Estimated by a model fitted to DFT

compound & theory & remark & work of separation per unit area [J m-2] \\
\hline
Fd-3m LiZn(110) on Pnma YF3(010) & ML-estimated r²SCAN+rVV10 & this method failed a lab check: work of separation & 0.71 \\
cubic BaO(100) covered by tetragonal TiAl(110) & ML-estimated r²SCAN+rVV10 & this method failed a lab check: work of separation & 1.68 \\
orthorhombic PrScO₃(100) covered by rhombohedral LiCoO₂(101̄4) & ML-estimated r²SCAN+rVV10 & - & 1.63 \\
tetragonal InGaP₂(112) [zincblende (110)] covered by orthorhombic PdS₂(001) & ML-estimated r²SCAN+rVV10 & - & 0.29 \\
cubic TiRu(110) covered by hexagonal Ta₄AlC₃(0001) & ML-estimated r²SCAN+rVV10 & - & 5.16 \\
hexagonal BaAgP(0001) covered by tetragonal ZnF₂(100) & ML-estimated r²SCAN+rVV10 & - & 0.65 \\
Fm-3m Pd(110) on P6/mmm HfB2(0001) & ML-estimated r²SCAN+rVV10 & - & 5.78 \\
Fm-3m AgBr(110) on Im-3 IrAs3(110) & ML-estimated r²SCAN+rVV10 & - & 1.04 \\
orthorhombic perovskite SrRuO₃(010) covered by hexagonal PtSb(101̄0) & ML-estimated r²SCAN+rVV10 & - & 1.07 \\
orthorhombic La₃TaO₇(110) covered by tetragonal TiAl(101) & ML-estimated r²SCAN+rVV10 & this method failed a lab check: work of separation & 1.58 \\
monoclinic NdSe₂(100) covered by hexagonal InN(112̄0) & ML-estimated r²SCAN+rVV10 & - & 1.38 \\
cubic BAs(110) covered by orthorhombic YGe(111) & ML-estimated r²SCAN+rVV10 & this method failed a lab check: work of separation & 2.06 \\
orthorhombic GeSe(100) covered by cubic HfRu(111) & ML-estimated r²SCAN+rVV10 & this method failed a lab check: work of separation & 3.06 \\
orthorhombic BaAg₂(011) covered by tetragonal FeNi(100) & ML-estimated r²SCAN+rVV10 & - & 2.12 \\
monoclinic BiVO₄(111̄) covered by trigonal Se(101̄0) & ML-estimated r²SCAN+rVV10 & - & 0.32 \\
rhombohedral RbLuSe₂(101̄4) covered by hexagonal TaB₂(101̄1) & ML-estimated r²SCAN+rVV10 & this method failed a lab check: work of separation & 0.84 \\